Output of a DFT surrogate for possibly hypothetical materials:

- CsLi2O4RbTi (No. 1): ML-r2SCAN+rVV10 compression modulus 46 GPa